Approximate values from a learned model for real and hypothetical materials.

Compound & Functional & Energy per unit interface area [J/m^2] \\
\hline
NbRh$_{3}$/α-Ga$_{2}$O$_{3}$(0001) stack & ML-r²SCAN & 1.64 \\
RhSi/3C-SiC(110) stack & ML-r²SCAN & 2.18 \\
V$_{3}$Rh/SiGe(110) stack & ML-r²SCAN & 0.51 \\
TaNi$_{2}$/ZnS(110) stack & ML-r²SCAN & 1.22 \\